# Predictions of a model fitted to DFT (not first-principles results)

| formula | theory | remark | result |
|---|---|---|---|
| InAs/MgSSe (Se content 75%) heterostructure on InP₀.₈₁₂₅Sb₀.₁₈₇₅(110) | ML-HSE06 + SOC | this method failed a lab check | band offset CBM(MgS₀.₂₅Se₀.₇₅) − CBM(InAs) 1.13 eV |
| AlGaSb (Al content 87.5%)/AlAsSb (Sb content 93.75%) heterostructure on Al₀.₂₅Ga₀.₇₅Sb(001) | ML-HSE06 + SOC | this method failed a lab check | band offset CBM(AlAs₀.₀₆₂₅Sb₀.₉₃₇₅) − CBM(Al₀.₈₇₅Ga₀.₁₂₅Sb) -0.01 eV |
| ZnSeTe (Te content 50%)/GaAsSb (Sb content 68.75%) heterostructure on GaAs₀.₃₁₂₅Sb₀.₆₈₇₅(001) | ML-HSE06 + SOC | this method failed a lab check | band offset CBM(GaAs₀.₃₁₂₅Sb₀.₆₈₇₅) − CBM(ZnSe₀.₅Te₀.₅) -0.37 eV |
| AlAsP (P content 37.5%)/InGaAs (In content 43.75%) heterostructure on InP(001) | ML-HSE06 + SOC | this method failed a lab check | band offset CBM(In₀.₄₃₇₅Ga₀.₅₆₂₅As) − CBM(AlAs₀.₆₂₅P₀.₃₇₅) -0.41 eV |
| AlSb/AlAs heterostructure on GaSb(001) | ML-HSE06 + SOC | this method failed a lab check | band offset CBM(AlAs) − CBM(AlSb) -0.65 eV |
| MgS/InP heterostructure on In₀.₅Ga₀.₅As(001) | ML-HSE06 + SOC | this method failed a lab check | band offset CBM(InP) − CBM(MgS) -0.92 eV |
| InGaAs (In content 37.5%)/ZnMgSe (Zn content 68.75%) heterostructure on InP(001) | ML-HSE06 + SOC | this method failed a lab check | band offset CBM(Zn₀.₆₈₇₅Mg₀.₃₁₂₅Se) − CBM(In₀.₃₇₅Ga₀.₆₂₅As) 0.69 eV |
| AlSb/Cd₀.₄₃₇₅Mg₀.₅₆₂₅S₀.₀₆₂₅Se₀.₉₃₇₅ heterostructure on InP(001) | ML-HSE06 + SOC | this method failed a lab check | band offset CBM(Cd₀.₄₃₇₅Mg₀.₅₆₂₅S₀.₀₆₂₅Se₀.₉₃₇₅) − CBM(AlSb) -0.58 eV |
| Mg0.3125Zn0.6875O/Al0.375Ga0.625N on Mg0.1875Zn0.8125O(0001) | ML-HSE06 + SOC | this method failed a lab check | band offset CBM(Al₀.₃₇₅Ga₀.₆₂₅N) − CBM(Mg₀.₃₁₂₅Zn₀.₆₈₇₅O) 0.30 eV |
| Al0.0625Ga0.9375P/GaP on GaAs(110) | ML-HSE06 + SOC | this method failed a lab check | band offset CBM(GaP) − CBM(Al₀.₀₆₂₅Ga₀.₉₃₇₅P) 0.01 eV |
| AlPSb (Sb content 68.75%)/InAlAs (In content 68.75%) heterostructure on InP(110) | ML-HSE06 + SOC | this method failed a lab check | band offset CBM(In₀.₆₈₇₅Al₀.₃₁₂₅As) − CBM(AlP₀.₃₁₂₅Sb₀.₆₈₇₅) -0.44 eV |
| In₀.₈₁₂₅Ga₀.₁₈₇₅As₀.₅₆₂₅P₀.₄₃₇₅/InP heterostructure on In₀.₂₁₅Ga₀.₇₈₅As(001) | ML-HSE06 + SOC | this method failed a lab check | band offset CBM(InP) − CBM(In₀.₈₁₂₅Ga₀.₁₈₇₅As₀.₅₆₂₅P₀.₄₃₇₅) 0.21 eV |
| Si0.21875Ge0.78125/Si0.5Ge0.5 on Si0.955Ge0.045(110) | ML-HSE06 + SOC | this method failed a lab check | band offset CBM(Si₀.₅Ge₀.₅) − CBM(Si₀.₂₁₈₇₅Ge₀.₇₈₁₂₅) -0.02 eV |
| AlGaP (Al content 75%)/AlGaP (Al content 81.25%) heterostructure on GaP(001) | ML-HSE06 + SOC | this method failed a lab check | band offset CBM(Al₀.₈₁₂₅Ga₀.₁₈₇₅P) − CBM(Al₀.₇₅Ga₀.₂₅P) -0.04 eV |
| Ge/GaAsP (P content 87.5%) heterostructure on In₀.₁₈₇₅Al₀.₈₁₂₅P(001) | ML-HSE06 + SOC | this method failed a lab check | band offset CBM(GaAs₀.₁₂₅P₀.₈₇₅) − CBM(Ge) 0.06 eV |
| AlGaP (Al content 12.5%)/ZnS heterostructure on Al₀.₄₃₇₅Ga₀.₅₆₂₅As(001) | ML-HSE06 + SOC | this method failed a lab check | band offset CBM(ZnS) − CBM(Al₀.₁₂₅Ga₀.₈₇₅P) 0.12 eV |
| In0.0625Ga0.9375As/Al0.5Ga0.5As on InP(001) | ML-HSE06 + SOC | this method failed a lab check | band offset CBM(Al₀.₅Ga₀.₅As) − CBM(In₀.₀₆₂₅Ga₀.₉₃₇₅As) 0.55 eV |
| Zn0.5Mg0.5S0.625Se0.375/In0.5Al0.5As on Ge(001) | ML-HSE06 + SOC | this method failed a lab check | band offset CBM(In₀.₅Al₀.₅As) − CBM(Zn₀.₅Mg₀.₅S₀.₆₂₅Se₀.₃₇₅) -0.15 eV |
| Hg₀.₃₁₂₅Cd₀.₃₁₂₅Mg₀.₃₇₅Se/MgSe heterostructure on InAs(001) | ML-HSE06 + SOC | this method failed a lab check | band offset CBM(MgSe) − CBM(Hg₀.₃₁₂₅Cd₀.₃₁₂₅Mg₀.₃₇₅Se) 1.29 eV |
| In₀.₃₇₅Ga₀.₆₂₅As₀.₆₈₇₅Sb₀.₃₁₂₅/AlAsSb (Sb content 56.25%) heterostructure on InAs(001) | ML-HSE06 + SOC | this method failed a lab check | band offset CBM(AlAs₀.₄₃₇₅Sb₀.₅₆₂₅) − CBM(In₀.₃₇₅Ga₀.₆₂₅As₀.₆₈₇₅Sb₀.₃₁₂₅) 0.85 eV |
| InGaAs (In content 50%)/In₀.₅₆₂₅Al₀.₁₈₇₅Ga₀.₂₅As₀.₈₁₂₅P₀.₁₈₇₅ heterostructure on GaAs(001) | ML-HSE06 + SOC | this method failed a lab check | band offset CBM(In₀.₅₆₂₅Al₀.₁₈₇₅Ga₀.₂₅As₀.₈₁₂₅P₀.₁₈₇₅) − CBM(In₀.₅Ga₀.₅As) 0.21 eV |
| In0.5625Ga0.4375As/In0.8125Al0.0625Ga0.125As0.5P0.5 on GaAs(110) | ML-HSE06 + SOC | this method failed a lab check | band offset CBM(In₀.₈₁₂₅Al₀.₀₆₂₅Ga₀.₁₂₅As₀.₅P₀.₅) − CBM(In₀.₅₆₂₅Ga₀.₄₃₇₅As) 0.14 eV |
| InAlP (In content 31.25%)/AlGaAs (Al content 18.75%) heterostructure on AlAs₀.₃₇₅P₀.₆₂₅(001) | ML-HSE06 + SOC | this method failed a lab check | band offset CBM(Al₀.₁₈₇₅Ga₀.₈₁₂₅As) − CBM(In₀.₃₁₂₅Al₀.₆₈₇₅P) 0.30 eV |
| In₀.₆₈₇₅Ga₀.₃₁₂₅As₀.₅₆₂₅P₀.₄₃₇₅/Al₀.₁₂₅Ga₀.₈₇₅As₀.₀₆₂₅Sb₀.₉₃₇₅ heterostructure on In₀.₈₁₂₅Al₀.₁₈₇₅As(001) | ML-HSE06 + SOC | this method failed a lab check | band offset CBM(Al₀.₁₂₅Ga₀.₈₇₅As₀.₀₆₂₅Sb₀.₉₃₇₅) − CBM(In₀.₆₈₇₅Ga₀.₃₁₂₅As₀.₅₆₂₅P₀.₄₃₇₅) 0.76 eV |